Output of a DFT surrogate for possibly hypothetical materials (not first-principles results)

With ML-r2SCAN, without spin-orbit coupling, over all directions, we obtain for SrErF5 (space group C2/c, monoclinic) a CBM effective mass of 0.64 m_e.

With ML-r2SCAN+rVV10, we obtain for Hf(0001) on Ni2Si(100) (remark: this method failed a lab check) a work of separation W_sep of 4.47 J/m2.

With ML-r²SCAN, we obtain for amorphous HfO2 with a largely disordered IrPb overlayer (remark: a learned potential made the glass) a work of separation W_sep without relaxation of 0.55 J/m2.

Calculations on ordered K2Ca0.75Sr0.25MgP2O8 (space group P-1, triclinic) with ML-r²SCAN yield a K_0 of 83 GPa.

Calculations on Ba3Ho2O6 (space group I4/mmm) with ML-HSE yield a high-frequency relative permittivity of 3.67.

Calculations on Fe62Hf25Mo4B9 metallic glass with ML-r²SCAN (remark: a learned potential made the glass) yield a per-atom formation energy of 0.02 eV per atom.

With ML-r2SCAN+rVV10, we obtain for amorphous 80BaO·20TiO2 (remark: a learned potential made the glass) an elastic modulus of 42.3 GPa.

With ML-r²SCAN, we obtain for Li2Ge2Te3 (space group R-3m, rhombohedral) (temperature: 300) a directionally averaged lattice thermal conductivity κ_l at room temperature for a monoisotopic composition (Peierls–Boltzmann equation, r2SCAN) of 1.04 W/mK.

Calculations on monolayer WSi2N4 on Co(10-10) with ML-r2SCAN+rVV10 yield an ideal work of separation (unrelaxed) of 0.54 J/m2.

With ML-r2SCAN+rVV10, we obtain for AgMg(110) on WSi2(001) (remark: this method failed a lab check) a work of separation W_sep of 2.27 J/m2.

With ML-r2SCAN+rVV10, we obtain for Fm-3m Li2O(111) on Pm-3m BaMoO3(111) (remark: this method failed a lab check) a work of separation W_sep of 1.56 J/m2.

Calculations on strontium vacancy (V_Sr) diffusion in SrSi2O5 (space group Cmce, orthorhombic) (ion charge: 2, path: the easiest) with ML-HSE06 on a learned potential's paths yield a migration barrier E_m of 2.64 eV.

With ML-r2SCAN+rVV10 with HSE06 band edges, we obtain for Mo(110) on CeO2(111) (fluorite structure) an n-type Schottky barrier height of 0.69 eV.

Calculations on the ML WS2–amorphous Si0.6P0.4O1.6N0.4 interface with ML-r2SCAN with hybrid band edges (remark: a learned potential made the glass; this method failed a lab check) yield an electron tunneling barrier of 2.59 eV.

Calculations on Ba2NiSn3 (space group Fmmm) with ML-r²SCAN yield a predicted band-gap energy of 0.00 eV.

With ML-r2SCAN+rVV10, we obtain for amorphous 45.6ZrO2·20.3Bi2O3·27.8PbO·6.3Nb2O5 (remark: a learned potential made the glass) an elastic modulus of 58 GPa.